A fitted model's guesses for known or invented materials (not simulated directly).

## tantalum titanium oxide Ta3TiO4 [Pm-3m], O vacancy hopping, path: the easiest
ML-r2SCAN on a learned potential's paths results
migration barrier: 1.9 eV

## TaPb3SF17 [Fmmm], F migration by the vacancy mechanism, charge: -1, path: the easiest
ML-r2SCAN+rVV10 on a learned potential's paths results
migration barrier: 0.2 eV

## Y5NbRu6 intermetallic [Immm], Y vacancy hopping, path: the easiest
ML-r2SCAN on a learned potential's paths results
migration barrier: 1.1 eV

## LiMn2AsRuF8 [P-1], Li migration by the vacancy mechanism, charge: 1, path: the easiest
ML-r2SCAN+U on a learned potential's paths results
migration barrier: 0.7 eV

## Na2Mo2O7 (sodium dimolybdate) [Cmce], Mo vacancy hopping, ion charge: 2, path: the easiest
ML-r2SCAN on a learned potential's paths results
migration barrier: 1.8 eV

## Tm4Nb3Al13 intermetallic [P21/m], Al vacancy hopping, path: the easiest
ML-r2SCAN on a learned potential's paths results
migration barrier: 0.7 eV

## nickel aluminum oxide Ni5Al6O14 [Pmma], O vacancy hopping, ion charge: 2, path: the easiest
ML-HSE06 on a learned potential's paths results
migration barrier: 1.2 eV

## Sr5Ta4GeS15O2 [P-1], Sr vacancy hopping, ion charge: 2, path: the easiest
ML-r2SCAN on a learned potential's paths results
migration barrier: 1.2 eV

## ScN (scandium nitride) [Fm-3m], Sc_{i} diffusion, ion charge: 3, path: the easiest
ML-HSE06 on a learned potential's paths results
migration barrier: 1.4 eV

## Rb2Ti2O5 (rubidium dititanate) [P4/nmm], O vacancy hopping, ion charge: -2, path: the easiest
ML-HSE06 on a learned potential's paths results
migration barrier: 0.6 eV

## Ag3BS3 [C2/c], B vacancy hopping, ion charge: 3, path: the easiest
ML-r2SCAN+rVV10 on a learned potential's paths results
migration barrier: 0.9 eV

## MgSc2MoO6 [R3], Mo migration by the vacancy mechanism, charge: 2, path: the easiest
ML-r2SCAN on a learned potential's paths results
migration barrier: 2.0 eV